A fitted model's guesses for real and hypothetical materials (not first-principles results):

compound  space group  case  functional  E$_f$ [eV]
Lu$_2$Si$_2$O$_7$  C2/m, No. 12  neutral Lu vacancy (V$_{Lu}$), Lu-rich  ML-r2SCAN meta-GGA  15.5
GaNi$_3$  Pm-3n, No. 223  neutral Ni vacancy (V$_{Ni}$), Ni-rich  ML-r2SCAN meta-GGA  1.2
BeCd$_3$S$_4$  I-42m, No. 121  neutral S vacancy (V$_{S}$), S-rich  ML-r2SCAN meta-GGA  2.8
Mo$_4$W$_2$LiCs$_3$Se$_8$  P-1, No. 2  neutral Se vacancy (V$_{Se}$), Se-rich  ML-r2SCAN meta-GGA  3.4